Output of a DFT surrogate for known or invented materials (not simulated directly):

We ran ML-DFT (r2SCAN) on a neutral Zr vacancy in GaZrO4 (P-1) (Zr-rich) and found that its formation energy is 15.10 eV.
We ran ML-DFT (r2SCAN) on a neutral chromium vacancy (VCr) in TaCr5Ge (P4/mmm, No. 123) (chromium chemical potential at its upper limit) and found that its formation energy is 1.34 eV.
When a neutral N vacancy in ScWN2 (R-3m) (N-rich) is calculated with ML-DFT (r2SCAN), the formation energy is 1.62 eV.
We ran ML-DFT (r2SCAN) on a neutral silicon vacancy (VSi) in Zn2BeSiS4 (Pmn21, No. 31) (silicon chemical potential at its upper limit) and found that its formation energy is 1.40 eV.
We ran ML-DFT (r2SCAN) on a neutral Ba vacancy in BaAl2Si2 (P-3m1) (Ba-rich) and found that its formation energy is 3.45 eV.
When a neutral oxygen vacancy (VO) in Ta2B2O3 (C2/m, No. 12) (oxygen chemical potential at its upper limit) is calculated with ML-DFT (r2SCAN), the formation energy is 5.30 eV.
We ran ML-DFT (r2SCAN) on a neutral N vacancy in BaLaSi4N7 (P63mc) (N-rich) and found that its formation energy is 4.11 eV.
We ran ML-r2SCAN+rVV10 on a neutral selenium vacancy (VSe) in BiCu2AlSe4 (I-42m, No. 121) (selenium chemical potential at its upper limit) and found that its formation energy is 2.21 eV.
When a neutral tellurium vacancy (VTe) in disilver telluride (P43212, No. 96) (tellurium chemical potential at its upper limit) is calculated with ML-DFT (r2SCAN), the formation energy is 1.64 eV.
When a neutral Cu vacancy in Cu2HgGaTe3S (Cm) (Cu-rich) is calculated with ML-r2SCAN+rVV10, the formation energy is 0.64 eV.
We ran ML-DFT (r2SCAN) on a neutral C vacancy in C8H7N3O (P21/c) (C-rich) and found that its formation energy is 0.33 eV.
We ran ML-DFT (r2SCAN) on a neutral P vacancy in InP (F-43m) (P-rich) and found that its formation energy is 3.08 eV.